Estimated by a model fitted to DFT

orthorhombic Si₂N₂O (Cmc2₁), Se dopant on a N site complexed with a Ge dopant on a Si site | ML-estimated hybrid DFT (HSE06) | E_bind (energy released on pairing) for Ge_Si⁰ + Se_N⁺¹ → (Ge_Si-Se_N)⁺¹: 0.11 eV